ML estimates for real and hypothetical materials (not calculations):

We ran ML-r2SCAN+rVV10 on SrGe4 (C222) and found that its Fermi-level density of states is 0.17 per eV per atom. We ran ML-r2SCAN on Nb4Os4SnSb3 (P-43m) and found that its Fermi-level density of states is 0.55 per eV per atom. We ran ML-r2SCAN+rVV10 on PbBi2Sb2 (R-3m) and found that its Fermi-level density of states is 0.29 per eV per atom. When Sm10Zn10Ir3Ru2 (I4/mmm) is calculated with ML-r2SCAN, the Fermi-level density of states is 0.55 per eV per atom.